Machine-learning estimates, not calculations

Compound  Space group  Case  Method  Remark  Result
HfO2  Pca21  single B atom replacing Hf and the P_O substitutional defect on neighbouring sites  ML-estimated HSE06  shallow levels aren't counted  thermodynamic +4/+2 level above the valence band 2.43 eV
diamond cubic Si  -  complex of Pd on the Si site and Pd on the Si site  ML-HSE06  -  binding energy for Pd_Si(-1) + Pd_Si(0) → Pd_Si–Pd_Si(-1) 1.25 eV
wurtzite AlN  -  vacancy of N next to interstitial Na  ML-HSE06  shallow levels aren't counted  transition level above valence band (+4/+2) 0.32 eV
m-ZrO2  -  complex of Si substituting for O and Ta on the Zr site  ML-predicted HSE06  shallow levels aren't counted  thermodynamic +5/+3 level above the valence band 2.57 eV